Estimates, from a fitted model

For each compound: ML-estimated average atomic volume [Å³/atom]; ML-estimated Debye temperature [K]; ML-estimated highest phonon frequency [THz]; ML-estimated melting point [K]; ML-estimated thermal conductivity k [W/(m K)]
Ho3Tl3W2Se4S6 = 24.9 179 10.7 1397 0.95
VCl3O8 = 15.77 226 34.0 365 2.05
Cs3TbGe3H2O10 = 17.24 263 46.2 1193 1.09
C2H5Y3N4SBr4 = 17.78 233 90.6 881 1.68
Co8NiSe8 = 16.10 304 8.50 1216 2.68
CeGa3 = 20.9 277 6.47 1455 15.5
K2WSO6 = 16.18 249 34.8 918 1.44
YCdSbSe (#160) = 28.5 204 5.75 1479 1.67
EuBiO3 = 15.19 302 16.6 1710 2.74
K3Ta2FSe11 = 27.9 154 10.8 856 0.66
Ba3Al2As6H6O18 = 13.41 318 47.2 965 1.42
AgCd2PC4 = 17.39 240 47.2 955 3.48
Rb2HgCl4 = 32.6 114 8.11 643 0.62
ZrTa4N6 = 11.02 516 21.6 2707 16.4
K3V4Co3O16 = 13.86 394 27.4 1330 2.55
Mg1.5Cu1.5P2O8 (#14) = 11.13 534 35.6 1408 3.89
AuAg4S4N2Cl2F4 = 18.96 147 32.1 557 0.454
LaCdPd (#189) = 23.7 194 4.82 1279 13.3
La3TeI3 = 37.1 146 5.01 1322 3.47
Er2InTe2 = 28.9 176 5.18 1658 8.9
KZr2AgO11 = 16.04 301 31.1 1018 1.83
Ca3Mn1.4Ir0.6S7 = 21.5 299 12.8 1354 1.75
Rb3Tc2Cl8 = 28.8 157 10.8 742 0.77
Sr2In2Se5 = 28.8 194 7.42 1264 0.81
CsTbGeS4 = 27.4 200 12.8 1344 1.04
PH3CO6 (#2) = 9.97 393 99.2 509 1.84
BiBr0.96Cl0.04O = 20.7 168 14.6 878 0.96
CsTeS4 = 30.4 154 13.0 654 0.71
SmGd2IO4 = 18.34 274 17.8 2261 2.04
Sm4Ta6O = 21.6 198 10.9 1771 5.5
Na2TeH6SeO10 = 11.01 341 69.0 655 1.11
SnH6C3Ru3NO = 10.98 320 82.5 805 3.01